formula  symmetry  system  method  surface energy [J/m^2]
K2GeS6O21  P-3  (11-20) face  ML-r²SCAN  0.18